Properties predicted by machine learning for materials that may not exist:

* Fe2Sb2O7 (space group #227): ML-r2SCAN+U highest phonon frequency 765 cm-1
* Mg3ZnO4 (space group Pmmm), Cl on O's site: ML-DFT-HSE06 (remark: further charges may be stable) transition level below conduction band (+1/0) 0.01 eV
* rock-salt erbium arsenide (100) on an orthorhombic barium germanate (001) substrate: ML-r2SCAN+rVV10 with HSE06 band edges (remark: this method failed a lab check; 4f levels left out) hole barrier 4.76 eV
* MnNBrCl3 (space group Cm): ML-r2SCAN+U+rVV10 estimated least direct gap 0.73 eV
* Zr3Ru4Zn (space group P4/mmm): ML-DFT-r2SCAN mean sound speed 3.37 km/s
* K4Al3Si3O12Cl sodalite: ML-DFT-r2SCAN vibrational free energy (1000 K) -199 meV/atom
* PdSbO (space group #198): ML-DFT-r2SCAN interband ε2 (1.5 eV) 15.8
* IrPtBi4 (space group #15): ML-DFT-r2SCAN mean interband ε2 from 800 to 2500 nm 41.7
* La2Mg15Al2 (space group #166): ML-DFT-r2SCAN interband ε2 (0.5 eV) 83
* ordered Cs0.5Na0.5AlH4 (space group #148): ML-r2SCAN shifted to the HSE06 gap estimated onset above band gap 0.206 eV
* BaPd2 (space group #194): ML-DFT-r2SCAN hydrostatic bulk modulus 76 GPa
* BaPdZnSn2 (space group Cm): ML-DFT-r2SCAN interband ε2 (3 eV) 11.4
* Y2IrAl (space group P21/m): ML-DFT-r2SCAN lowest plasma frequency 2.45 eV
* Be2(BO3)I (space group #167): ML-r2SCAN shifted to the HSE06 gap + SOC refractive index at 589 nm 1.77
* Be3Tl4Ag3P3S14 (space group #81): ML-DFT-r2SCAN widest phonon gap 82 cm-1
* TaRhMoAl (space group #216): ML-DFT-r2SCAN magnetic moment 0.065 μB per atom